Surrogate-model predictions

According to ML-predicted r²SCAN+rVV10, tetragonal PbClF (001)/spinel ZnRh₂O₄ (100) has a work of interfacial separation of 1.12 J m-2.

According to ML-predicted r²SCAN+rVV10, F-43m GaAs(100) on Pnma Sr2Sn(001) has a work of interfacial separation of 1.28 J m-2.